Machine-learning estimates, not calculations

Formula & Theory & Remark & Work of separation [J/m²] \\
\hline
cubic Pt(100)/orthorhombic Y₃Ge₅(011) & ML-predicted r²SCAN+rVV10 & - & 4.25 \\
orthorhombic PtGe₂(010)/trigonal ZrTe₂(0001) & ML-predicted r²SCAN+rVV10 & - & 0.48 \\
P-3m1 Ta2C(01-11) on Fm-3m Ir(111) & ML-predicted r²SCAN+rVV10 & - & 5.01 \\
tetragonal ZrO₂(100)/tetragonal AlInAs₂(100) [zincblende (110)] & ML-predicted r²SCAN+rVV10 & - & 1 \\
Na(110) on ZrSiO4(100) (zircon structure) & ML-predicted r²SCAN+rVV10 & this method failed a lab check: a work of adhesion's change between two substrates & 0.72 \\
P4/mmm MnPt(101) on Fm-3m Ir(110) & ML-predicted r²SCAN+rVV10 & - & 4.5 \\
hexagonal Cd(101̄1)/cubic LiF(100) & ML-predicted r²SCAN+rVV10 & this method failed a lab check: work of separation & 0.31 \\
hexagonal Ti(0001)/cubic MgSc₂S₄(100) & ML-predicted r²SCAN+rVV10 & this method failed a lab check: work of separation & 2.28 \\
cubic Pt(110)/cubic ScAl₃(111) & ML-predicted r²SCAN+rVV10 & - & 4.9 \\
trigonal Ag₂BaS₂(0001)/tetragonal CuPN₂(100) & ML-predicted r²SCAN+rVV10 & - & 1.38 \\
Pm-3m NbIr3(110) on Pmn21 Ag3PS4(100) & ML-predicted r²SCAN+rVV10 & this method failed a lab check: work of separation & 2.52 \\
hexagonal TaSi₂(101̄1)/tetragonal MgF₂(100) & ML-predicted r²SCAN+rVV10 & this method failed a lab check: work of separation & 0.46 \\
hexagonal Zr₅Si₃(101̄0)/orthorhombic GdScO₃(001) & ML-predicted r²SCAN+rVV10 & this method failed a lab check: work of separation & 2.58 \\
hexagonal YSi₂(101̄0)/tetragonal InGaP₂(100) [zincblende (110)] & ML-predicted r²SCAN+rVV10 & this method failed a lab check: work of separation & 1.02 \\
P-62m TaN(10-10) on Pnnm FeP2(010) & ML-predicted r²SCAN+rVV10 & this method failed a lab check: work of separation & 2.81 \\
Be(0001) deposited on α-cristobalite-type SiO₂(111) & ML-predicted r²SCAN+rVV10 & this method failed a lab check: a work of adhesion's change between two substrates & 0.52 \\
CuZn(110) on B-ended MgB2(0001) (aluminium diboride structure) & ML-predicted r²SCAN+rVV10 & this method has passed no lab check, and failed one on pairs that react & 3.51 \\
cubic VTc(111)/cubic TbMg(100) & ML-predicted r²SCAN+rVV10 & - & 3.46 \\
orthorhombic CsCuO(100)/tetragonal MgTa₂O₆(101) & ML-predicted r²SCAN+rVV10 & - & 1.08 \\
monoclinic Hf₂Te(100)/cubic TaN(100) & ML-predicted r²SCAN+rVV10 & - & 2 \\
P63/mmc Sr(0001) on Pm-3m Cu3Au(110) & ML-predicted r²SCAN+rVV10 & - & 2.46 \\
orthorhombic TiSi(001)/tetragonal W₅Si₃(110) & ML-predicted r²SCAN+rVV10 & - & 3.77 \\
P4/mbm V3B2(100) on Cmcm CaAg(111) & ML-predicted r²SCAN+rVV10 & - & 2.76 \\
Fd-3m LuIr2(111) on Pnma GdAlO3(110) & ML-predicted r²SCAN+rVV10 & this method failed a lab check: work of separation & 2.24 \\